These calculated values have been blurred a little, so none is exact

{"compound": "wurtzite GaN", "system": "single Ga vacancy adjacent to the Fe_Ga substitutional defect", "method": "approximate HSE06", "binding energy at E_F = the conduction band's bottom [eV]": -0.48}
{"compound": "zinc-blende InP", "space_group": "F-43m", "system": "nearest-neighbor pair of a H interstitial and substitutional Sn on the In sublattice", "method": "approximate HSE06", "Fermi-level-dependent binding energy at the valence band's top [eV]": -0.1}
{"compound": "diamond cubic Si", "space_group": "Fd-3m", "system": "Se at a site normally held by Si and Cl at an interstitial site on neighbouring sites", "method": "approximate HSE06", "Fermi-level-dependent binding energy at mid-gap [eV]": 1.54}
{"compound": "bixbyite In2O3", "system": "substitutional Zn on the In site and Mg substituting for In side by side", "method": "approximate HSE06", "remark": "the host may rearrange around Mg_In–Zn_In(+1); the host may rearrange around Mg_In(+1); the host may rearrange around Zn_In(+1)", "pair binding energy for a Fermi level at the host's own trapped hole's level [eV]": 1.37}
{"compound": "CuAu-type InGaAs2", "system": "H_i interstitial beside a Si_Ga substitution, an ordered alloy", "method": "approximate HSE06", "stabilization energy of the pair in Si_Ga(+1) + H_i(+1) + 2 e⁻ → Si_Ga–H_i(0) [eV]": 0.62}
{"compound": "zinc-blende GaAs", "system": "As at a site normally held by Ga adjacent to the Cu-on-Ga substitution", "method": "approximate HSE06", "binding energy of the neutral pair [eV]": 1.67}
{"compound": "diamond-cubic Ge", "system": "Al on the Ge site paired with substitutional As on the Ge sublattice", "method": "approximate HSE06", "binding energy evaluated at mid-gap [eV]": 0.7}
{"compound": "wurtzite AlN", "space_group": "P63mc", "system": "Mg at a site normally held by Al as a nearest neighbour of one Ca atom in place of a host Al atom", "method": "approximate HSE06", "binding energy (positive if they attract) (Ca_Al(-1) + Mg_Al(-1) → Ca_Al–Mg_Al(-2)) [eV]": -0.6}
{"compound": "cubic Y2O3", "space_group": "Ia-3", "system": "one Zr atom in place of a host Y atom immediately neighbouring the H interstitial", "method": "approximate HSE06", "energy released by the reaction Zr_Y(+1) + H_i(-1) → Zr_Y–H_i(0) [eV]": 0.31}
{"compound": "β-Ga2O3", "system": "complex of Zr replacing a Ga atom and a vacancy on the Ga site", "method": "approximate HSE06", "remark": "Zr_Ga–v_Ga can rearrange into a lower defect; v_Ga can rearrange into a lower defect", "pair binding energy at total charge 0 [eV]": 0.28}
{"compound": "hexagonal La2O3", "system": "N_O-Zr_La complex", "method": "approximate HSE06", "remark": "a level of Zr_La(0) may be missing", "neutral-state association energy [eV]": 3.12}
{"compound": "o-HfO2", "space_group": "Pca21", "system": "Sr at a site normally held by Hf paired with the Y_Hf substitutional defect at nearest-neighbour distance", "method": "approximate HSE06", "energy lowering upon pairing, Sr_Hf(-2) + Y_Hf(-1) → Sr_Hf–Y_Hf(-3) [eV]": -0.26}
{"compound": "4H-SiC", "system": "nearest-neighbor pair of an O interstitial and a Si vacancy", "method": "approximate HSE06", "remark": "v_Si–O_i can rearrange into a lower defect; v_Si can rearrange into a lower defect", "binding energy (positive if they attract) (v_Si(-1) + O_i(0) → v_Si–O_i(-1)) [eV]": 3.04}
{"compound": "bulk 2H-WS2", "system": "Nb substituting for W adjacent to one Cl atom in place of a host S atom", "method": "approximate HSE06", "binding energy for all-neutral constituents [eV]": 1.41}
{"compound": "monoclinic ZrO2", "space_group": "P21/c", "system": "Ga_Zr-Ta_Zr pair", "method": "approximate HSE06", "fixed-charge binding energy (q = -1) [eV]": -0.05}
{"compound": "alpha-quartz SiO2", "space_group": "P3221", "system": "Al substituting for Si directly beside Al at a site normally held by Si", "method": "approximate HSE06", "equilibrium binding energy at the conduction band's bottom [eV]": -1.32}
{"compound": "wurtzite ZnO", "system": "N_O-H_i pair", "method": "approximate HSE06", "binding energy at E_F = mid-gap [eV]": 1.41}
{"compound": "InGaZnO4", "space_group": "P2/m", "system": "nearest-neighbour pair of an interstitial O atom and Ga on the Zn sublattice, an ordered alloy", "method": "approximate HSE06", "binding energy evaluated at mid-gap [eV]": 0.12}
{"compound": "rutile TiO2", "system": "Al_Ti-Ga_Ti pair", "method": "approximate HSE06", "remark": "sensitive to the host's soft mode; the host may rearrange around Al_Ti–Ga_Ti(+1)", "energy gain upon Al_Ti(+1) + Ga_Ti(0) → Al_Ti–Ga_Ti(+1) [eV]": 0.78}
{"compound": "β-Si3N4", "system": "one O atom in place of a host N atom with the Ge_Si substitutional defect as its nearest neighbour", "method": "approximate HSE06", "remark": "the host may rearrange around O_N(-1)", "reaction energy gain for Ge_Si(0) + O_N(-1) → Ge_Si–O_N(-1) [eV]": 1.94}
{"compound": "Cu2O", "space_group": "Pn-3m", "system": "H_i-H_i pair", "method": "approximate HSE06", "remark": "the host may rearrange around H_i–H_i(-2); the host may rearrange around H_i(-1)", "complex binding energy, H_i(-1) + H_i(-1) → H_i–H_i(-2) [eV]": 0.43}
{"compound": "rutile GeO2", "system": "substitutional F on the O sublattice next to Si substituting for Ge", "method": "approximate HSE06", "binding energy (positive if they attract) (between neutral defects) [eV]": 0.23}
{"compound": "HfZrO4", "space_group": "Pc", "system": "Al_Hf substitutional defect and Sc substituting for Hf on neighbouring sites, an ordered alloy", "method": "approximate HSE06", "Fermi-level-dependent binding energy at mid-gap [eV]": -0.27}
{"compound": "diamond", "system": "Be on C's site next to Sn on C's site", "method": "approximate HSE06", "defect-pair binding energy for Be_C(-2) + Sn_C(0) → Be_C–Sn_C(-2) [eV]": -0.8}
{"compound": "α-Al2O3", "system": "Zn-on-Al substitution directly beside the Hf-on-Al substitution", "method": "approximate HSE06", "neutral complex dissociation energy [eV]": 6.62}